Estimates only: a machine-learned model predicted what each named method would give, and no value below is a calculation or measurement. Some random noise has been added.

This section concerns a complex of the Nb-on-Ge substitution and one N atom in place of a host Ge atom at nearest-neighbour separation in SiGe, ordered as zinc blende (the real alloy is random), whose binding energy (drop in energy from two distant neutral defects to one neutral pair) in ML-HSE06 is 1.4 eV.
Question: For the S_i defect and substitutional Zn on the W site in adjacent positions in the bulk 2H-WS2 lattice, what is the neutral-state binding energy in ML-HSE06? Answer: 1.6 eV.
In the case of a single Mg atom replacing Si in the interfacial region of VN/Si(110) (remark: an idealized interface), the segregation energy (energy change on moving the dopant from inside the semiconductor to its most stable interface site) from ML-r2SCAN is -3.6 eV.
In this work, the dopant segregation energy (positive if the dopant prefers the semiconductor interior to every interface site) for interstitial Hf placed at the Rh2Ge-on-Si(001) interface (remark: an idealized interface) at the ML-r2SCAN level is -2.8 eV.
Note on interstitial W where Mo2B (relaxed from COD 1511240) meets Si(001) (remark: an idealized interface): best-site segregation energy (interface minus semiconductor interior) with ML-r2SCAN is about -2.5 eV.
[ML-r2SCAN+rVV10] The relaxed separation work for the interface between Cr(110) and TaC(110) (rock salt structure) containing N at an areal density of 14.3 nm^-2 (remark: this method has passed no lab check, and failed one on pairs that react) is 3.01 J/m2.
